Estimates, from a fitted model

For Rb2Hg2Te3: ML-estimated band gap energy ≈ 2.71 electron-volts

In AgZnGaTe3, ML-estimated bandgap is 1.21 electron-volts.

Similarly, the ML-estimated fundamental gap of K2NiSe8Si3 is 1.8 eV.

Hi all, just a reminder that the ML-estimated fundamental band gap of Ca2.15Tm1.85Bi3 is 0.30 eV.

The ML-estimated band gap of MgInGaSe4 is 2.47 electron volts (room temperature).

Regarding Cs0.82Rb0.18AlSe2, its ML-estimated band gap is 3.90 eV.

Sr2CePtO6 (ML-estimated fundamental band gap: 2.46 electronvolts)